Estimated by a model fitted to DFT

* Zr(0001) (P6_3/mmc)/GeO2(10-10) (P3_121): surrogate r²SCAN+rVV10 (remark: this method failed a lab check: work of separation) work of separation W_sep 4.24 J m-2